Machine-learning estimates, not calculations

P4/mmm BaNb4O6(001) on Fm-3m SnF3(100) was studied in estimated r2SCAN+rVV10 (remark: this method failed a lab check: work of separation), where its work of separation equals 1.01 J/m².